All results below come from a machine-learned surrogate that estimates what the named method would give; none is a calculation or measurement. Some random noise has been added.

Estimated DFT (r2SCAN) | a single Ta interstitial at the boundary between Si(001) and a film of Nb3Ge (remark: an idealized interface) | bulk-to-interface segregation energy | -2.3 eV
For the segregation energy (best interface site versus semiconductor bulk, negative values favour pile-up) of B on a host lattice site at the interface between Al (fcc) and SiGe(001) (remark: an idealized interface), estimated DFT (r2SCAN) yields -0.3 eV.
Applied to the Li/Ge(111) interface with the Mg-on-Ge substitution (remark: an idealized interface), estimated DFT (r2SCAN) gives the interface segregation energy (referenced to the dopant inside the semiconductor, negative if the best interface site attracts it) as -1.03 eV.
As for the ErAu/SiGe(110) interface with an extra Pd atom between lattice sites (remark: an idealized interface), the bulk-to-interface segregation energy with estimated DFT (r2SCAN) comes out at about -2.3 eV.
Q: What is the estimated DFT (r2SCAN) interfacial segregation energy (energy at the preferred interface site, taking the semiconductor interior as zero) for the Pt_i defect placed at the C49-TiSi2-on-SiGe(110) interface (remark: an idealized interface)? A: -2.8 eV.
The estimated DFT (r2SCAN) prediction for the energy of segregation (dopant at the optimal interface site minus dopant in the semiconductor) of a single Mo interstitial at the boundary between Si(001) and a film of CaGe (remark: an idealized interface) is -1.1 eV.
Within estimated DFT (r2SCAN), the bulk-to-interface transfer energy (dopant energy at the best interface site minus that in the semiconductor) for Cr at an interstitial site in the interfacial region of Sb/Si(001) (remark: an idealized interface) comes to about -0.93 eV.
For reference, the estimated DFT (r2SCAN) segregation energy (best interface site versus semiconductor bulk, negative values favour pile-up) for C on a host lattice site at the interface that Ge(001) forms with MnSi (remark: an idealized interface) is -1.1 eV.
Estimated DFT (r2SCAN) interface segregation energy (referenced to the dopant inside the semiconductor, negative if the best interface site attracts it) for the Os/Si(111) interface with substitutional In on the Si site (remark: an idealized interface): -0.51 eV.
The estimated DFT (r2SCAN) functional places the interfacial segregation energy for interstitial Hf at the YH2 (relaxed from COD 9009050)/Si(001) interface (remark: an idealized interface) at about -1.80 eV.
The table lists the estimated DFT (r2SCAN) interfacial segregation energy for In on a host lattice site at the interface of Si(001) with an overlayer of Ba (remark: an idealized interface) as -1.40 eV.
With the estimated DFT (r2SCAN) functional, the segregation energy per atom (most stable interface position minus a position inside the semiconductor) for H at an interstitial site in the interfacial region of Ti5Si3 (Mn5Si3 type)/SiGe(001) (remark: an idealized interface) works out to -1.3 eV.
Checked the estimated DFT (r2SCAN) segregation energy (minimum dopant energy over interface sites minus its energy within the semiconductor) for substitutional As in the interfacial region of NiGe/Ge(111) (remark: an idealized interface) and got about -0.82 eV.
For Cu at an interstitial site at an interface site in the Os/Si(111) stack (remark: an idealized interface), estimated DFT (r2SCAN) gives the energy of segregation (dopant at the optimal interface site minus dopant in the semiconductor) as -1.0 eV.
In the case of the Ga_Si substitutional defect at the interface of Si(111) with an overlayer of Ir2Si (remark: an idealized interface), the dopant segregation energy from estimated DFT (r2SCAN) is -0.3 eV.
The estimated DFT (r2SCAN) prediction for the interface segregation energy of an interstitial Ta atom at the buried interface of Os (hcp)-covered Si(110) (remark: an idealized interface) is -2.29 eV.
Estimated DFT (r2SCAN) puts the segregation energy (minimum dopant energy over interface sites minus its energy within the semiconductor) for Ga substituting for Ge sitting between the Hf3Rh5 film and the Ge(001) surface (remark: an idealized interface) at about -0.7 eV.
Within the estimated DFT (r2SCAN) approximation, the minimum segregation energy (interface minus semiconductor interior, at the most favourable site) for La3Se4 on Ge(001) with Cu at an interstitial site at the interface (remark: an idealized interface) takes the value -1.22 eV.
